# Learned estimates of DFT results for real and hypothetical materials

ML-r2SCAN+rVV10 run on amorphous 77.3TiO₂–9.8La₂O₃–8.6Nb₂O₅–4.3Y₂O₃ (mol%) (remark: a learned potential made the glass) finished: Young's modulus (Y) = 108 GPa
ML-r2SCAN+rVV10 run on amorphous Al50B32La18 oxynitride with 46% N (remark: a learned potential made the glass) finished: Young's modulus (Y) = 117 GPa
ML-r2SCAN+rVV10 run on amorphous Ni62Mg38 oxynitride with 68% N (remark: a learned potential made the glass) finished: Young's modulus (Y) = 110 GPa
ML-r2SCAN+rVV10 run on a-Al₀.₇₁B₀.₂₉O₀.₆N₀.₆ (remark: a learned potential made the glass) finished: Young's modulus (Y) = 175 GPa